These notes report only estimates from a machine-learned model of what the named methods would give, not calculations or measurements. Some random noise has been added.

Turning to the nearest-neighbour configuration of Br occupying one Si site and In at a site normally held by Ge in SiGe, ordered as zinc blende (the real alloy is random), the ML-estimated HSE06 binding energy (drop in energy from two distant neutral defects to one neutral pair) amounts to about 2.12 eV.
For Ga on a host lattice site in the first coordination shell of the S-on-Si substitution in Si (Fd-3m), the association energy (energy released on pairing, with all species neutral) expected from ML-estimated HSE06 is 2.6 eV.
The ML-estimated HSE06 result for the pair dissociation energy (energy needed to split the neutral pair into isolated neutral defects) of Cr substituting for Si directly beside Bi at a site normally held by Si in SiGe, ordered as zinc blende (the real alloy is random) is about 1.3 eV.
Note that the ML-estimated HSE06 binding energy of the added interstitial for an interstitial Hf atom attached to a complex of one vacancy and two Mg on adjoining lattice sites in Si (Fd-3m) (remark: all defects neutral) is 2.4 eV.
Entry for the vanadium interstitial held at a vacancy with one As on neighbouring lattice sites in germanium: ML-estimated HSE06 neutral-interstitial binding energy = 3.5 eV.
The ML-estimated HSE06 value of the incremental interstitial binding energy for the complex formed when the W interstitial joins the dopant-decorated vacancy Si3V in germanium (remark: all defects neutral) is about 4.1 eV.
The defect binding energy (pair and separate parts all uncharged, positive means bound) obtained with ML-estimated HSE06 for the Mn_i defect immediately neighbouring Bi occupying one Si site in SiGe, ordered as zinc blende (the real alloy is random) is -0.04 eV.
Turning to a single Hf atom replacing Ge and a single In atom replacing Ge in adjacent positions in the germanium lattice, the ML-estimated HSE06 neutral complex binding energy amounts to -0.4 eV.
Property: pair dissociation energy (energy needed to split the neutral pair into isolated neutral defects); system: a single Cd atom replacing Ge as a nearest neighbour of the Co-on-Ge substitution in SiGe, ordered as zinc blende (the real alloy is random); ML-estimated HSE06 value: 0.4 eV.
The table lists the ML-estimated HSE06 stepwise interstitial binding energy for the defect in germanium made by adding an extra Co atom between lattice sites to a cluster of three N substituted next to a vacancy (remark: all defects neutral) as 1.9 eV.
With the ML-estimated HSE06 functional, the binding energy (cost of moving the two defects far apart, all species neutral) for the 1NN complex of one Cr atom in an interstitial position with an interstitial Zr atom in SiGe (F-43m) works out to 1.2 eV.
For the binding energy for a substitutional Bi atom paired with a single Li interstitial at nearest-neighbour distance in germanium (remark: all defects neutral), the ML-estimated HSE06 value is 0.3 eV.
